Estimated by a model fitted to DFT

1. P4/nmm LaCuOSe(102) on P4/nmm SrHCl(001): ML-estimated r²SCAN+rVV10 work of separation 0.6 J/m²
2. Ir (111) on top of Co-terminated CoSi (111): ML-estimated r²SCAN+rVV10 (remark: this method has passed no lab check, and failed one on pairs that react) work of separation 4 J/m²
3. R-3m AgScO2(01-12) on R-3m RbLaSe2(10-14): ML-estimated r²SCAN+rVV10 work of separation 0.7 J/m²
4. CoAl(110) on ZrO2(001) (tetragonal zirconia structure): ML-estimated r²SCAN+rVV10 (remark: this method failed a lab check: a work of adhesion's change between two substrates) work of separation 1.4 J/m²
5. GeTe (110) [Fm3̄m] on a CuI (110) [F4̄3m] substrate: ML-estimated r²SCAN+rVV10 work of separation 0.6 J/m²
6. Fd-3m Si(100) on I-42m Cu2CdSiTe4(001): ML-estimated r²SCAN+rVV10 work of separation 1.1 J/m²
7. Ag (110) [Fm3̄m] on a CdBr₂ (0001) [P6₃mc] [4H polytype] substrate: ML-estimated r²SCAN+rVV10 (remark: this method failed a lab check: work of separation) work of separation 0.4 J/m²
8. ZrIr₃ (110) [Pm3̄m] on a W (100) [Pm3̄n] substrate: ML-estimated r²SCAN+rVV10 work of separation 6.4 J/m²
9. Ba₃SiO₅ (112) [I4/mcm] on a RbNdO₂ (0001) [R3̄m] substrate: ML-estimated r²SCAN+rVV10 work of separation 0.8 J/m²
10. Fm-3m Cs2GeF6(110) on I-42m NiSi3P4(100): ML-estimated r²SCAN+rVV10 work of separation 0.2 J/m²
11. WN (101̄0) [P6̄m2] on a Co₂FeAl (111) [Fm3̄m] substrate: ML-estimated r²SCAN+rVV10 work of separation 3.3 J/m²
12. InBi (001) [P4/nmm] on a TaRu (101) [P4/mmm] substrate: ML-estimated r²SCAN+rVV10 work of separation 2 J/m²
13. CdS (112̄0) [P6₃mc] on an InSe (0001) [P6̄m2] substrate: ML-estimated r²SCAN+rVV10 work of separation 0.2 J/m²
14. Nb₄O₅ (101) [P4₂/nmc] on an In (101) [I4/mmm] substrate: ML-estimated r²SCAN+rVV10 work of separation 1.5 J/m²
15. LiGa (110) [Fd3̄m] on a LaTaO₄ (100) [P2₁/c] substrate: ML-estimated r²SCAN+rVV10 (remark: this method failed a lab check: work of separation) work of separation 1 J/m²
16. Nb₃Pt (111) [Pm3̄n] on a Zr₂Se (010) [Pnnm] substrate: ML-estimated r²SCAN+rVV10 work of separation 3.3 J/m²
17. Fm-3m ScS(100) on R-3m Bi2Se3(0001): ML-estimated r²SCAN+rVV10 (remark: this method failed a lab check: work of separation) work of separation 0.7 J/m²
18. Ni (111) [Fm3̄m] on a CaCO₃ (0001) [R3̄c] substrate: ML-estimated r²SCAN+rVV10 (remark: this method failed a lab check: work of separation) work of separation 0.8 J/m²
19. MnPd (110) [P4/mmm] on a RbTbSe₂ (0001) [R3̄m] substrate: ML-estimated r²SCAN+rVV10 (remark: this method failed a lab check: work of separation) work of separation 0.5 J/m²
20. Pb₂O₃ (101̄) [P2₁/c] on an AlInAs₂ (100) [P4̄m2] [zincblende (110)] substrate: ML-estimated r²SCAN+rVV10 work of separation 2.2 J/m²
21. Hf (101̄1) [P6₃/mmc] on a CuRhO₂ (011̄2) [R3̄m] substrate: ML-estimated r²SCAN+rVV10 (remark: this method failed a lab check: work of separation) work of separation 4.5 J/m²
22. I4/mcm Fe2B(001) on Fm-3m NdN(100): ML-estimated r²SCAN+rVV10 (remark: this method failed a lab check: work of separation) work of separation 3.4 J/m²
23. Cu (111) [Fm3̄m] on an YNiBi (100) [F4̄3m] substrate: ML-estimated r²SCAN+rVV10 (remark: this method failed a lab check: work of separation) work of separation 2.1 J/m²
24. Co₂MnGa (100) [Fm3̄m] on a SrF₂ (110) [Fm3̄m] substrate: ML-estimated r²SCAN+rVV10 (remark: this method failed a lab check: work of separation) work of separation 0.8 J/m²
25. Fd-3m Pd13Te3(111) on Pa-3 RuTe2(111): ML-estimated r²SCAN+rVV10 (remark: this method failed a lab check: work of separation) work of separation 2.6 J/m²
26. Pd₃S (001) [Cmcm] on an In (110) [I4/mmm] substrate: ML-estimated r²SCAN+rVV10 work of separation 2.6 J/m²
27. LaOF (001) [P4/nmm] on a SrHfO₃ (010) [Pnma] substrate: ML-estimated r²SCAN+rVV10 work of separation 2 J/m²
28. Cd (0001) [P6₃/mmc] on an AuZn (111) [Pm3̄m] substrate: ML-estimated r²SCAN+rVV10 work of separation 1.6 J/m²
29. ErSb (100) [Fm3̄m] on a MoP₂ (010) [Cmc2₁] substrate: ML-estimated r²SCAN+rVV10 work of separation 1.1 J/m²
30. NbGe₂ (0001) [P6₂22] on a Ti₃Al (0001) [P6₃/mmc] substrate: ML-estimated r²SCAN+rVV10 work of separation 4.4 J/m²
31. P6/mmm YbSi2(11-20) on I41/amd YPO4(100): ML-estimated r²SCAN+rVV10 (remark: this method failed a lab check: work of separation) work of separation 0.7 J/m²
32. LaMg (100) [Pm3̄m] on an Ag (100) [Fm3̄m] substrate: ML-estimated r²SCAN+rVV10 work of separation 2.1 J/m²